These calculated values have been blurred a little, so none is exact

wurtzite GaN (P63mc), Ca on Ga's site next to P on N's site by approximate HSE06 (remark: Ca_Ga–P_N can rearrange into a lower defect) -> binding energy (positive if they attract) (Ca_Ga(0) + P_N(+1) → Ca_Ga–P_N(+1)) 1.26 eV
monoclinic HfO2, Al-Ta pair (Al_{Hf}–Ta_{Hf}) by approximate HSE06 -> binding energy (positive if they attract) (between neutral defects) 4.34 eV